Approximate values from a learned model for materials that may not exist (not calculations)

ML-r2SCAN+rVV10 gives the Ag (100)–MoSi₂N₄ monolayer interface an unrelaxed W_sep of 0.43 J/m².
ML-r2SCAN+rVV10 gives monolayer InSe on Sc(0001) an unrelaxed W_sep of 5.61 J/m².
ML-r2SCAN+rVV10 gives the HfN (100)–GaS monolayer interface an unrelaxed W_sep of 1.91 J/m².
ML-r2SCAN+rVV10 predicts that the TiTe₂–HfS₂ monolayer interface has an unrelaxed W_sep of 0.25 J/m².
ML-r2SCAN+rVV10 gives monolayer SnS2 on PdTe2 an unrelaxed W_sep of 0.24 J/m².
ML-r2SCAN+rVV10 gives the Au (111)–GeSe monolayer interface an unrelaxed W_sep of 0.89 J/m².
ML-r2SCAN+rVV10 predicts that monolayer ZrNCl on In(001) has an unrelaxed W_sep of 0.29 J/m².
ML-r2SCAN+rVV10 gives the NbC (100)–PdS₂ monolayer interface an unrelaxed W_sep of 0.99 J/m².
ML-r2SCAN+rVV10 predicts that the Mg (101̄0)–SnO monolayer interface has an unrelaxed W_sep of 0.37 J/m².
ML-r2SCAN+rVV10 predicts that the MoSi₂ (110)–Bi₂Te₃ monolayer interface has an unrelaxed W_sep of 1.14 J/m².
ML-r2SCAN+rVV10 predicts that the NiTe₂–Bi₂Se₃ monolayer interface has an unrelaxed W_sep of 0.29 J/m².